Estimates for ideal, clean interfaces

ML-predicted r2SCAN+rVV10 gives LaZn₅(0001) on top of Ti₂AlN(0001) a separation work of 3.9 J/m².
ML-predicted r2SCAN+rVV10 predicts that barium magnesium fluoride (010) on top of rubidium auride (100) has a separation work of 0.43 J/m².